Surrogate-model predictions

crystal	theory	work of separation W_sep [J/m^2]
Ir₃Si(101) on ZrMo₂(111)	estimated r2SCAN+rVV10	6.01